crystal	theory	unrelaxed work of separation [J/m²]
PtTe2 monolayer/Os(0001)	ML-r²SCAN+rVV10	1.83
PtSe2 monolayer/Cd(0001)	ML-r²SCAN+rVV10	0.57
monolayer GaS on Pt(100)	ML-r²SCAN+rVV10	1.28
MoTe2 monolayer/VTe2	ML-r²SCAN+rVV10	0.31
TiS3 monolayer/Zr(0001)	ML-r²SCAN+rVV10	6.73
WSi2N4 monolayer/Cr(100)	ML-r²SCAN+rVV10	1.25
monolayer SnS2 on PdBi2	ML-r²SCAN+rVV10	0.43
monolayer Bi2Te3 on Pd(100)	ML-r²SCAN+rVV10	2.42
TiS3 monolayer/Ru(0001)	ML-r²SCAN+rVV10	3.02
MoSi2N4 monolayer/RuAl(110)	ML-r²SCAN+rVV10	0.42
ZrNCl monolayer/ZrSiTe	ML-r²SCAN+rVV10	0.22
Sb2Te3 monolayer/Ru(10-10)	ML-r²SCAN+rVV10	3.45
ZrS2 monolayer/NiSi2(110)	ML-r²SCAN+rVV10	0.39
BiOBr monolayer/Nb2CS2	ML-r²SCAN+rVV10	0.25
GeS monolayer/Au(111)	ML-r²SCAN+rVV10	0.82
monolayer arsenene on TaSe2	ML-r²SCAN+rVV10	0.29
monolayer MoS2 on Pd(100)	ML-r²SCAN+rVV10	1.66
TiS3 monolayer/Au(111)	ML-r²SCAN+rVV10	0.64
BiOBr monolayer/Td-MoTe2	ML-r²SCAN+rVV10	0.21
phosphorene monolayer/Zn(10-10)	ML-r²SCAN+rVV10	0.51
MoSSe monolayer (Se side down)/AuAl2(111)	ML-r²SCAN+rVV10	0.58
BiOBr monolayer/Ti2CCl2	ML-r²SCAN+rVV10	0.23
MoSSe monolayer (Se side down)/NiTe2	ML-r²SCAN+rVV10	0.30
monolayer ZrSe3 on VTe2	ML-r²SCAN+rVV10	0.30